Machine-learning estimates, not calculations

| Crystal | Method | Remark | Interface separation energy [J/m²] |
|---|---|---|---|
| Cs2ZrCl6(100)/BaTiF6(10-10) interface | surrogate r2SCAN+rVV10 | - | 0.3 |
| Ta3B2(100)/RbDyS2(10-11) interface | surrogate r2SCAN+rVV10 | this method failed a lab check: work of separation | 1.73 |
| Cu2ZnSiS4(010)/LiO(10-10) interface | surrogate r2SCAN+rVV10 | - | 0.22 |
| Ni2B(101)/Ca3PN(110) interface | surrogate r2SCAN+rVV10 | this method failed a lab check: work of separation | 2.1 |